Surrogate-model predictions for known or invented materials (not calculations)

[ML-r²SCAN+rVV10] Sn2As2Te [P21/c, no. 14]: states at Fermi level = 0.196 per eV per atom
[ML-r²SCAN+U] NiV2O6 [C2/c]: distance to the next conduction band of its spin = 0.01 eV
[ML-r2SCAN] Hf3Pd5 [P4/mmm]: wavelength (dip in reflectance) = 597 nm
[ML-r2SCAN] K2Ba3Ta2Re2O13 [Cmcm, no. 63]: vibrational free energy (600 K) = -77 meV/atom
[ML-r2SCAN] Ba8Bi15NbO48 [P312, no. 149]: hole mass (in the ab plane) = 10.5 m_e
[ML-r2SCAN] NiRh3Ge4 [Pm, no. 6]: rms Fermi velocity = 4.70 ×10⁵ m/s
[ML-r2SCAN] Sc4ZrZn5 [P4/mmm, no. 123]: permittivity at 633 nm (ε2) = 19.5
[ML-r2SCAN] Cu2ZnGeTeO3 [Cm], at 300 K: lattice thermal conductivity = 3.7 W/(m K)